Surrogate-model predictions

Compound  Theory  Remark  Result
tetragonal InGaSb2(001) [zincblende (100)] deposited on cubic PbTiO3(100)  ML-estimated r2SCAN+rVV10  -  ideal work of separation (W_sep) 0.78 J/m²
cubic TbHg(110) deposited on orthorhombic BiVO4(010)  ML-estimated r2SCAN+rVV10  this method failed a lab check: work of separation  ideal work of separation (W_sep) 2.16 J/m²
cubic LaSn3(111) deposited on hexagonal Ta2AlC(0001)  ML-estimated r2SCAN+rVV10  -  ideal work of separation (W_sep) 3.22 J/m²
Nb(110)–YTaO4(010) interface  ML-estimated r2SCAN+rVV10  this method failed a lab check: a work of adhesion's change between two substrates  separation work 1.53 J/m²
trigonal ThCu2P2(0001) deposited on tetragonal LaCuOS(001)  ML-estimated r2SCAN+rVV10  -  ideal work of separation (W_sep) 1.39 J/m²
cubic CoSi2(111) deposited on orthorhombic Ta5B6(010)  ML-estimated r2SCAN+rVV10  -  ideal work of separation (W_sep) 4.07 J/m²
trigonal ZrSe2(0001) deposited on rhombohedral RbNdSe2(10-11)  ML-estimated r2SCAN+rVV10  -  ideal work of separation (W_sep) 0.25 J/m²
hexagonal Ta2GaC(0001) deposited on trigonal La2O3(0001)  ML-estimated r2SCAN+rVV10  this method failed a lab check: work of separation  ideal work of separation (W_sep) 1.84 J/m²